Estimated by a model fitted to DFT

| Formula | Space group | Case | Method | Remark | Result |
|---|---|---|---|---|---|
| SiC | P63mc | Mn diffusing interstitially, 4H, 2+ charge state | ML-predicted r2SCAN | - | migration barrier 2.91 eV |
| o-HfO2 | Pca21 | Re atom occupying a Hf lattice site next to N at an interstitial site | surrogate HSE06 | shallow levels aren't counted | transition level above valence band (+1/0) 2.87 eV |